Estimates, from a fitted model

For each compound: ML-estimated enthalpy of formation from the elements [eV/atom]; ML-estimated bulk modulus [GPa]; ML-estimated tensile modulus [GPa]
MnCl₂O₆ -0.40 15 26.3
NbAl₀.₇₉Cu₁.₂₁ -0.27 160 203
Ni₃Zn -0.17 160 182
AgLiSe2 (I-42d) -0.55 35 30.8
Na₀.₀₆Tl₀.₉₄S -0.32 28 30.9
CaGa₃ -0.41 54 84
Rb₂Te₂O₇ -1.47 70 100
AlCrO₃ -2.91 240 351
Bi₂Te₀.₄₇Se₂.₅₃ -0.27 42 51
NaCo5O8 -1.34 150 137
CoTlO -0.71 45 54
P₂Se -0.14 14 26.0
Ti₂Nb₃Al₃N₂O₁₃ -2.92 180 237
Cu₈SnTe₆ -0.17 53 56
BiRu 0.17 110 127
Pd₄S₀.₉₈Se₀.₀₂ -0.14 150 110
GaH₃N₂ -0.36 35 63
CsAlCBr8 -0.93 7.2 9.2
BaP2F12 -3.15 18 24.8
BaSr2As2 (I4/mmm) -1.27 31 46.6
Ce₀.₂₄Ho₀.₇₆ -0.06 36 52
LiNdIrO₄ -2.25 130 136
cesium tantalate (R3c) -2.87 80 126
IrBr₄ -0.32 15 21.3
RbLuCl4 -2.50 19 22.5
FPd -0.97 90 65
Te₅As₃ -0.06 33 48.1
CsTiFe₂PO₆ -2.33 80 109
Fe₄O₇Y -2.15 170 173
NdNb2F13 -3.47 24 43.9
Cd2SiTe4 (P21/m) -0.37 30 36.8
P₂Mn₈Te₁₃ -0.38 30 38.4